Read every value below as a machine-learned estimate of what the stated method would give, not as a calculation or measurement. Some random noise has been added.

Evaluating the relaxed work of adhesion for a layer of W(110) on a substrate of WC-terminated ζ-Fe2N-structured W2C(110) with a sheet density of 2.5e14 O atoms per cm² sandwiched between them (remark: this method has passed no lab check, and failed one on pairs that react) with estimated r²SCAN+rVV10 gives 4.0 J/m2.
Estimated HSE06 interstitial trapping energy (energy before capture minus energy after, neutral charge states throughout) for the complex formed when an interstitial S atom joins a cluster of four B substituted next to a vacancy in diamond-cubic germanium: 4.8 eV.
The entry for the complex formed by Pt on the Zn site and S on the O site in zinc monoxide records the estimated HSE06 binding energy for neutral defects (positive means attraction) as 1.1 eV.
We consider a C dopant on an As site complexed with a Pd dopant on a Ga site in CuAu-type InGaAs₂ (ordered alloy), for which the estimated HSE06 Eb (neutral defects, isolated defects minus complex) is -0.2 eV.
For the binding energy (positive if they attract) (between neutral defects) of bismuth at the nitrogen position paired with yttrium at the silicon position in β-silicon nitride, estimated HSE06 yields 4.1 eV.
The estimated HSE06 functional places the complex binding energy (neutral defects, energy released on pairing) for the Pt-Cl pair (Pt_i–Cl_i) in diamond cubic Si at about 0.9 eV.
With the estimated HSE06 functional, the binding energy of the complex for neutral pair from neutral constituents (> 0 is attractive) for Sr on Si's site next to interstitial Sc in diamond cubic Si (Fd-3m) works out to 2.9 eV.
The entry for a lithium-for-aluminum substitution complexed with a native oxygen interstitial in rhombohedral lanthanum aluminate (R3̄c) records the estimated HSE06 Eb (neutral pair from neutral constituents, positive = bound) as 0.42 eV.
Applied to a film of Cr(110) on C-terminated tungsten carbide-structured WC(0001) with Zr at an areal density of 13.7 nm^-2 at the interface (remark: this method has passed no lab check, and failed one on pairs that react), estimated r²SCAN+rVV10 gives the film-substrate work of separation (including relaxation, with the impurity remaining on the surface where it is more stable) as about 4.4 J/m2.
The estimated HSE06 value of the E$_{b}$ (energy cost of separating the pair) for neutral pair from neutral constituents for the Fe–S complex (Fe$_{\mathrm{i}}$–S$_{\mathrm{i}}$) in elemental silicon is 1.40 eV.
Within the estimated HSE06 approximation, the defect-pair binding energy for the Au adatom directly beside substitutional Cd on the W site in 1L WSe2 (remark: all defects neutral) takes the value about 1.3 eV.
For a vacancy of Zr next to Ru on Si's site in ZrSiO4 (I41/amd), estimated HSE06 gives the binding energy E_b for neutral defects (positive if bound) as about 3.2 eV.
With estimated HSE06, the capture energy (drop in energy on adding one neutral interstitial to the neutral cluster) for an extra F atom between lattice sites added to a vacant site bordered by three Sb in substitutional positions in diamond-cubic germanium is 2.0 eV.
If estimated r²SCAN+rVV10 is used for an overlayer of Ce(001) on Zr-terminated aluminium diboride-structured ZrB2(0001) with 12.5 atoms of N per square nanometre at the buried interface (remark: this method has passed no lab check, and failed one on pairs that react), the resulting impurity-modified work of separation is 4.6 J/m2.
